Approximate values: calculated results with some random noise added.

Modelling Pd_i diffusion in GaP (gallium monophosphide) (neutral charge state) with approximate HSE06, one finds that the energy barrier for three-dimensional migration is about 0.2 eV.
The approximate r2SCAN with HSE06 band edges n-type Schottky barrier height for a film of Be on AlN(000-1) (remark: this method failed its lab check) is about 1.97 eV.
Going by approximate HSE06, the pair binding energy for neutral pair from neutral constituents (> 0 is attractive) for a nearest-neighbor H_i–Mg_Si pair in quartz (silicon(IV) oxide) (P3221) (remark: the host may rearrange around Mg_Si(0)) should be about 6.11 eV.
Using approximate r²SCAN, we find that the energy to transfer the dopant from the GaAs interior to the interface for Se substituting for As at the AlAs/GaAs(001) heterointerface (1.56×10¹⁴ per cm²) is -0.1 eV.
Our approximate r²SCAN estimate of the minimum computed energy of the pair at 4.61 Å relative to the pair at its shortest separation (total charge -3) for a nearest-neighbor Ti_Mo–P_S pair in molybdenite (moly disulfide) (P63/mmc) (remark: P_S–Ti_Mo(-3) may not be converged) is -1.3 eV.
For the hole barrier from AlP into Th3Sb4 of an AlP(110)/Th3Sb4(110) junction, approximate r2SCAN+rVV10 with HSE06 band edges yields about -1.23 eV.
The pair binding energy for (Ge_Y–O_i)• formed from Ge_Y• + O_i× (> 0 is attractive) obtained with approximate HSE06 for a nearest-neighbor O_i–Ge_Y pair in cubic yttrium sesquioxide is 0.29 eV.
Going by approximate r2SCAN+rVV10 with HSE06 band edges, the hole barrier from WSe2 into SnSe2 for monolayer SnSe2 stacked on monolayer WSe2 (remark: this method failed a lab check: barrier for holes) should be about 1.2 eV.
With the approximate r²SCAN functional, the minimum computed energy of the pair at 5.06 Å relative to the pair at its shortest separation (total charge -1) for Mo on W's site next to N on S's site in 2H-WS2 (P63/mmc) works out to -0.07 eV.
Evaluating the pair binding energy for (Ta_Hf–Zr_Hf)′ formed from Ta_Hf′ + Zr_Hf× (> 0 is attractive) for a nearest-neighbor Zr_Hf–Ta_Hf pair in baddeleyite-type hafnium(IV) oxide with approximate PBE0 gives about 0.41 eV.
With the approximate HSE06 functional, the pair binding energy for (C_O–Ge_In)••• formed from C_O•• + Ge_In• (> 0 is attractive) for a nearest-neighbor Ge_In–C_O pair in bixbyite diindium trioxide (Ia-3) works out to 0.51 eV.
For Al on Si's site next to C on N's site in Si2N2O (Cmc21), approximate r²SCAN gives the minimum computed energy of the pair at 3.89 Å relative to the pair at its shortest separation (total charge -2) as about -1.1 eV.
In this work, the (+1/+2) thermodynamic transition level below the conduction band edge for a nearest-neighbor Sn_C–Ge_C pair in diamond (carbon) (remark: Ge_C–Sn_C(+2) may not be converged; Ge_C–Sn_C(+1) may not be converged) at the approximate HSE06 level is 5.34 eV.
This section concerns a TiCoSb(110)/CuGaSe2(101) junction, whose electron barrier from CuGaSe2 into TiCoSb in approximate r2SCAN+rVV10 with HSE06 band edges is about -0.06 eV.
For Pm-3m TiRe(100) on P213 RuGe(100) (remark: this method failed a lab check: a barrier's change between two metals on one substrate), the n-type Schottky barrier height at the approximate r2SCAN+rVV10 with HSE06 band edges level of theory is 0.72 eV.
Question: For N_i diffusion in GaP (gallium monophosphide) (neutral charge state, unpaired electrons: 1), what is the energy barrier for three-dimensional migration in approximate r²SCAN? Answer: about 1.14 eV.
